Estimated by a model fitted to DFT

ML-HSE06 run on wurtzite ZnO, F_i defect as a nearest neighbour of substitutional B on the Zn site finished: binding energy of the neutral pair = 2.87 eV